Tb3Mn2In3Ge2Pt10 (#189) by ML-r²SCAN -> shear modulus 46.1 GPa
SrAl2Sb2O7 (#155) by ML-r²SCAN -> mean lattice thermal conductivity with one isotope of each element at 300 K by the Boltzmann equation in r2SCAN 3.9 W/(m K)
BaTiO3/NaTa0.5Sb0.5O3 on Sr0.5Pb0.5TiO3(001) by an ML model of a dielectric-dependent hybrid with spin–orbit coupling (remark: this method failed a lab check) -> hole barrier from the first layer into the second 0.92 eV
Li2Se2O7 (#2) by ML-r²SCAN (remark: without LO-TO splitting) -> top optical phonon 983 cm-1
ScPd3/GaN(000-1) contact by ML-r2SCAN with HSE06 band edges (remark: this method failed a lab check) -> electron barrier 0.44 eV
Ba24Sr11ZnO36 (#6) by ML-r2SCAN0 -> energy of formation -2.75 eV/atom
TaV3O10 (I4/mmm), (114) surface by ML-r2SCAN+rVV10 -> ionization energy 7.69 eV
TaGeH (P-6m2), neutral H vacancy, H-rich by ML-r²SCAN -> defect formation energy 1.28 eV
amorphous Al0.55B0.26Si0.19O0.653N0.628 by ML-r²SCAN (remark: a learned potential made the glass) -> static dielectric constant 8.0
Ba2CeF8 (R-3m) by ML-r²SCAN -> estimated band gap 2.83 eV
hexagonal GaN(11-20)/ZrW2O8(11-1) (C2/c) by ML-r2SCAN+rVV10 with HSE06 band edges -> valence offset (film less substrate) 1.89 eV
La0.5Bi0.5Ga0.75In0.25O3/PbTi0.75Ge0.25O3 on BiAl0.75Ga0.25O3(001) by an ML model of a dielectric-dependent hybrid with spin–orbit coupling (remark: this method failed a lab check) -> electron barrier from the first layer into the second -1.11 eV
YIr3Ga (#7), (110) facet by ML-RPBE -> adsorption energy of N by RPBE -0.58 eV
SAt (#2) by ML-r2SCAN+rVV10 -> hole mass 0.81 m_e
single-layer Sb2Te3 on a TaC(100) electrode by ML-r2SCAN+rVV10 with HSE06 band edges (remark: this method failed a lab check) -> electron barrier -0.39 eV
GdNi7O12 (#204), (110) facet by ML-r²SCAN -> surface energy 1.62 J/m2
Nb2Pd3 (#75) by ML-r²SCAN -> energy of formation -0.32 eV/atom
amorphous 77.3SiO2·19.6TiO2·3.1Al2O3 by ML-r²SCAN (remark: a learned potential made the glass) -> estimated gap with tail states 3.48 eV
Ca4SnBi8Sb (I4/mmm) by ML-r²SCAN -> estimated band gap 0.00 eV
W(110) deposited on MgF2(110) by ML-r2SCAN+rVV10 with HSE06 band edges -> electron barrier 2.86 eV
K2Pb(SO4)2 (#166), F-on-O substitution by ML-r2SCAN with HSE06 band edges (remark: further charges may be stable) -> transition level above valence band (+1/0) 3.29 eV
Ir(001) on WSi2(101) (molybdenum disilicide structure) by ML-r2SCAN+rVV10 (remark: this method failed a lab check) -> work of separation 5.15 J/m²
Y2InS (#166), neutral vacancy on the In sublattice, In-rich by ML-r2SCAN+rVV10 -> defect formation energy 2.18 eV
SrLaAgSeS2 (Cmcm), (001) surface by ML-r2SCAN+rVV10 -> ionization energy 5.17 eV
HfMgSn2 (I-42m), (103) surface by ML-r²SCAN -> work function 4.11 eV
orthorhombic Ba3P4(110) grown on rhombohedral RbErS2(10-14) by ML-r2SCAN+rVV10 (remark: this method failed a lab check) -> work of separation 0.53 J/m²
GeAs2Se5 (P21/c), neutral As vacancy, As-rich by ML-r²SCAN -> defect formation energy 1.61 eV
ZnY2S4 (#62) by ML-G0W0 with spin-orbit coupling -> estimated band gap 3.91 eV
Zr(0001) deposited on LiGaO2(100) by ML-r2SCAN+rVV10 (remark: this method failed a lab check) -> work of separation 3.30 J/m²
AlCuO3 (#62) by ML-r²SCAN -> static permittivity 15.6
Sr3VSe5 (#62) by ML-r²SCAN -> estimated band gap 0.32 eV
NaLi2Tc12Sb2Br33 (#14) by ML-r2SCAN+rVV10 -> hole mass 11.4 m_e